Crystal; Space group; Method; Remark; Result
tetragonal Co2AgZn9; P4/mmm; ML-DFT (r2SCAN); -; bare plasma frequency ωpl 4.21 eV
Sr0.5Pb0.5Sn0.75Ti0.25O3/PbTi0.75Hf0.25O3 heterostructure, (001) orientation, at the in-plane lattice constant of BiScO3; -; an ML model of a dielectric-dependent hybrid + spin-orbit coupling; this method failed a lab check; VBM of Sr0.5Pb0.5Sn0.75Ti0.25O3 relative to PbHf0.25Ti0.75O3 -0.32 eV
RaCa9SbAs7; Cmme; ML-DFT (r2SCAN); without LO-TO splitting; highest-frequency Γ mode without LO–TO splitting 264 cm⁻¹
film of cubic V(111) on cubic KHgF3(110); -; ML-r²SCAN+rVV10 with HSE06 band edges; this method failed a lab check; electron barrier height 0.03 eV